A fitted model's guesses for real and hypothetical materials.

[ML-r2SCAN+rVV10] TiN(001) in contact with matlockite-structured LaOBr(001) (remark: this method failed a lab check): ideal work of separation = 0.32 J m⁻²